Output of a DFT surrogate for materials that may not exist (not calculations)

With ML-r²SCAN shifted to the HSE06 gap, we obtain for lithium osmium hydride (Li₄OsH₆) [R-3c] an onset of direct absorption at 10 per μm of 4.7 eV.
With ML-r²SCAN shifted to the HSE06 gap, we obtain for Ba₃VPO₈ [Pmmn] an onset of direct absorption at 10 per μm of 5.6 eV.
Calculations on Bi₂Se₂Te [Immm] with ML-r²SCAN+rVV10 shifted to the HSE06 gap yield an onset of direct absorption at 10 per μm of 1.3 eV.
With ML-r²SCAN+U shifted to the HSE06 gap, we obtain for zinc manganese rhodium oxide (ZnMnRhO₆) [P-31c] an onset of direct absorption at 10 per μm of 1.4 eV.